# Neural-network predictions for possibly hypothetical materials (not first-principles results)

We ran ML-r2SCAN shifted to the HSE06 gap on potassium thulium molybdenum oxide (KTmMo₂O₈) [P1̄, triclinic] and found that its Abbe coefficient is 29.
When francium hafnium sulfide (Fr₄HfS₄) [P42₁2, tetragonal] is calculated with ML-r2SCAN+rVV10 shifted to the HSE06 gap, the Abbe coefficient is 19.
When ZnBeSiO₄ [R3, rhombohedral] is calculated with ML-r2SCAN shifted to the HSE06 gap, the Abbe coefficient is 74.
When strontium tin sulfide (Sr₂SnS₄) [Pnma, orthorhombic] is calculated with ML-r2SCAN+rVV10 shifted to the HSE06 gap, the Abbe coefficient is 17.
When Ba2MgSO6 [Fm-3m] is calculated with ML-r2SCAN shifted to the HSE06 gap, the Abbe coefficient is 53.
We ran ML-r2SCAN+rVV10 shifted to the HSE06 gap on CsAgS [Cmcm] and found that its Abbe coefficient is 14.
When potassium uranium tungsten oxide (K₂U₃WO₁₂) [P1̄, triclinic] is calculated with ML-r2SCAN+U shifted to the HSE06 gap, the Abbe coefficient is 20.
When C₁₆H₁₃N₃Se [P1̄, triclinic] is calculated with ML-r2SCAN+rVV10 shifted to the HSE06 gap, the Abbe coefficient is 12.
We ran ML-r2SCAN+U shifted to the HSE06 gap on potassium titanium vanadium fluoride (KTiVF₆) [C2/c, monoclinic] and found that its Abbe coefficient is 37.
We ran ML-r2SCAN shifted to the HSE06 gap on zirconyl carbonate [P2₁/c, monoclinic] and found that its Abbe coefficient is 42.
When KCaP₃O₉ [Pnma, orthorhombic] is calculated with ML-r2SCAN shifted to the HSE06 gap, the Abbe coefficient is 83.
We ran ML-r2SCAN shifted to the HSE06 gap on radium scandium oxide (Ra₃Sc₄O₉) [Cmce, orthorhombic] and found that its Abbe coefficient is 37.
When N₇H₁₂BrO₆As [P1̄, triclinic] is calculated with ML-r2SCAN+rVV10 shifted to the HSE06 gap, the Abbe coefficient is 45.
When AuSbF₆ [P1̄, triclinic] is calculated with ML-r2SCAN shifted to the HSE06 gap, the Abbe coefficient is 28.
We ran ML-r2SCAN shifted to the HSE06 gap on CsHfAsS [P2₁/m, monoclinic] and found that its Abbe coefficient is 8.
When Y₇Fe₃Se₂O₁₉ [Pc, monoclinic] is calculated with ML-r2SCAN+rVV10 with independent particles and HSE06's gap, the Abbe coefficient is 20.
When MnRu2Cd5F22 [Fmmm] is calculated with ML-r2SCAN shifted to the HSE06 gap, the Abbe coefficient is 26.
When Ge₈H₂₀BNaO₄ [P2₁2₁2, orthorhombic] is calculated with ML-r2SCAN+rVV10 shifted to the HSE06 gap, the Abbe coefficient is 25.
When PbP₂O₆ [P4̄2c, tetragonal] is calculated with ML-r2SCAN shifted to the HSE06 gap, the Abbe coefficient is 46.
We ran ML-r2SCAN shifted to the HSE06 gap on Hf₇O₁₁N₂ [P1, triclinic] and found that its Abbe coefficient is 35.
We ran ML-r2SCAN shifted to the HSE06 gap on scandium indium selenide (Sc₂In₄Se₉) [P3̄c1, trigonal] and found that its Abbe coefficient is 6.
We ran ML-r2SCAN shifted to the HSE06 gap on Na₈GePbO₆ [I4̄, tetragonal] and found that its Abbe coefficient is 8.
We ran ML-r2SCAN shifted to the HSE06 gap on magnesium cerium sulfide (Mg₆CeS₈) [Fm3̄m, cubic] and found that its Abbe coefficient is 9.
When strontium yttrium hafnium nitride (SrY₃HfN₅) [P2₁/m, monoclinic] is calculated with ML-r2SCAN+rVV10 shifted to the HSE06 gap, the Abbe coefficient is 11.
We ran ML-r2SCAN shifted to the HSE06 gap on radium scandium niobium oxide (RaScNb₁₁O₂₃) [R3, rhombohedral] and found that its Abbe coefficient is 8.
We ran ML-r2SCAN+rVV10 shifted to the HSE06 gap on MnGeO₃(SO₄) [P3̄, trigonal] and found that its Abbe coefficient is 11.
When K₂MgMoO₂(PO₄)₂ [P4₁2₁2, tetragonal] is calculated with ML-r2SCAN shifted to the HSE06 gap, the Abbe coefficient is 32.
When Au₃₂SeS₁₅ [P4̄3m, cubic] is calculated with ML-r2SCAN shifted to the HSE06 gap, the Abbe coefficient is 7.
When Ti₆H₃N₃O₉ [P2₁, monoclinic] is calculated with ML-r2SCAN+rVV10 shifted to the HSE06 gap, the Abbe coefficient is 15.
When strontium zinc bromide (Sr₃ZnBr₈) [R3̄m, rhombohedral] is calculated with ML-r2SCAN+rVV10 shifted to the HSE06 gap, the Abbe coefficient is 33.
We ran ML-r2SCAN shifted to the HSE06 gap on K3Ag(SCN)4 [P21/c] and found that its Abbe coefficient is 26.
We ran ML-r2SCAN shifted to the HSE06 gap on H6Si4O5 [P21212] and found that its Abbe coefficient is 63.